Predictions of a model fitted to DFT (not first-principles results).

Within ML-r²SCAN+U, Sr<sub>4</sub>Nb<sub>2</sub>O<sub>9</sub> (strontium niobium oxide) (space group P6<sub>3</sub>/m, hexagonal) (300 K) is found to have a volumetric specific heat at constant volume of 2.1 MJ/(m³ K).